Surrogate-model predictions

{"formula": "baddeleyite-type hafnium oxide", "case": "P_Hf-S_O associate", "xc": "surrogate HSE06", "remark": "shallow levels aren't counted", "(7+/5+) CTL above the VBM [eV]": 0.58}
{"formula": "HfZrO4", "sg": "Pc", "case": "La on Zr's site next to interstitial Co, an ordered alloy", "xc": "ML-estimated HSE06", "binding energy E_b for neutral pair from neutral constituents (positive if bound) [eV]": 3.88}
{"formula": "wurtzite aluminum nitride", "case": "Hf_Al-Ni_Al associate", "xc": "ML-estimated HSE06", "binding energy E_b for neutral pair from neutral constituents (positive if bound) [eV]": 4.11}
{"formula": "SiC (silicon carbide)", "sg": "F-43m", "case": "Sn_i migration, 3C, neutral", "xc": "ML-HSE06", "migration barrier [eV]": 1.83}
{"formula": "beta-Ga2O3", "sg": "C2/m", "case": "Fe on Ga's site next to interstitial Cu", "xc": "surrogate HSE06", "remark": "shallow levels aren't counted", "(1+/0) CTL above the VBM [eV]": 3.15}
{"formula": "monoclinic zirconia", "sg": "P21/c", "case": "Ge_Zr-In_Zr associate", "xc": "surrogate HSE06", "binding energy E_b for Ge_Zr (q = -2) + In_Zr (q = -1) → (Ge_Zr–In_Zr) (q = -3) (positive if bound) [eV]": -0.18}
{"formula": "diamond (carbon)", "case": "Be_C-N_i associate", "xc": "ML-estimated HSE06", "remark": "shallow levels aren't counted", "(1-/2-) CTL above the VBM [eV]": 5.08}
{"formula": "α-Al2O3", "sg": "R-3c", "case": "P on O's site next to Ti on Al's site", "xc": "estimated HSE06", "binding energy E_b for P_O (q = -1) + Ti_Al (q = -1) → (P_O–Ti_Al) (q = -2) (positive if bound) [eV]": -0.2}
{"formula": "InGaZnO4 (IGZO)", "sg": "P2/m", "case": "Ge_Zn-In_i associate, chemically ordered alloy", "xc": "ML-predicted HSE06", "remark": "shallow levels aren't counted", "(3+/2+) CTL below the CBM [eV]": 0.33}
{"formula": "SiO2 (silica)", "sg": "P3221", "case": "H_i migration, α-quartz, +1 charge state", "xc": "surrogate HSE06", "migration barrier [eV]": 0.55}
{"formula": "GeO2 (germanium dioxide)", "sg": "P42/mnm", "case": "Pd_i migration, rutile, neutral", "xc": "ML-r2SCAN", "migration barrier [eV]": 0.41}
{"formula": "HfSiO4 (hafnium silicate)", "sg": "I41/amd", "case": "vacancy-mediated nitrogen diffusion on the oxygen sublattice, zircon-type, +3 charge state", "xc": "estimated r2SCAN", "migration barrier [eV]": 2.3}
{"formula": "diamond cubic Si", "sg": "Fd-3m", "case": "Ga on Si's site next to Pd on Si's site", "xc": "estimated HSE06", "binding energy E_b for Ga_Si (q = -1) + Pd_Si (q = +1) → (Ga_Si–Pd_Si) (q = 0) (positive if bound) [eV]": 0.8}
{"formula": "wurtzite gallium nitride", "case": "Sr_Ga-Te_N associate", "xc": "ML-HSE06", "remark": "shallow levels aren't counted", "(4+/3+) CTL above the VBM [eV]": 0.06}
{"formula": "rutile (titanium dioxide)", "case": "S_O-Zr_Ti associate", "xc": "ML-HSE06", "binding energy E_b for E_F at midgap (positive if bound) [eV]": -0.19}
{"formula": "bixbyite indium oxide", "sg": "Ia-3", "case": "Cl_O-Si_In associate", "xc": "ML-estimated HSE06", "binding energy E_b for Cl_O (q = +1) + Si_In (q = +1) → (Cl_O–Si_In) (q = +2) (positive if bound) [eV]": -0.07}